Machine-learning estimates, not calculations

We ran estimated r2SCAN+rVV10 on Pm-3m MgAu(111) on P6/mmm MgB2(10-11) and found that its work of separation is 1.76 J/m^2.
We ran estimated r2SCAN+rVV10 on the D03-ordered Fe₃Al(110)/tetragonal CuGaSe₂(110) interface (remark: this method failed a lab check: work of separation) and found that its work of separation is 2 J/m^2.
When the MgCu2-type YNi₂(111)/cubic LaNi₂(111) interface is calculated with estimated r2SCAN+rVV10, the work of separation is 3.39 J/m^2.
When Ca(001)/rock salt-structured ScN(001) is calculated with estimated r2SCAN+rVV10 (remark: this method failed its lab check), the work of separation is 0.98 J/m^2.
When the rhombohedral Bi₂Te₂Se(0001)/orthorhombic NaAlF₄(010) interface is calculated with estimated r2SCAN+rVV10, the work of separation is 0.2 J/m^2.
We ran estimated r2SCAN+rVV10 on I4/m Zr5Te4(110) on Amm2 KNbO3(010) (remark: this method failed a lab check: work of separation) and found that its work of separation is 0.97 J/m^2.
When I4/mmm NbGa3(101) on Fd-3m SrPd2(111) is calculated with estimated r2SCAN+rVV10, the work of separation is 2.35 J/m^2.
We ran estimated r2SCAN+rVV10 on the monoclinic ZrTe₃(001)/bct In(001) interface and found that its work of separation is 0.57 J/m^2.